Predictions of a model fitted to DFT for possibly hypothetical materials

With ML-hybrid DFT (HSE06), we obtain for the (11-20) face of CaAl2Fe2O7 [P31c] (from the bulk band edges) an IP of 7.44 eV.
Calculations on (Hf0.77Sn0.13Zr0.1)O2 glass with ML-DFT (r2SCAN) (remark: a learned potential made the glass) yield a total dielectric constant (electronic + ionic) of 18.8.
With an ML model of the study of a defect (r²SCAN, against HSE06's band edges), we obtain for a Ni interstitial (Ni_i) in HfZr3O8 [P1] (remark: further charges may be stable) a mid-gap defect formation energy in the most favourable chemical-potential limit of 2.70 eV.
Calculations on the (100) face of SrLi3SI3O16 [P2_1/c] (from the bulk band edges) with ML-DFT (r2SCAN) yield an IP of 7.79 eV.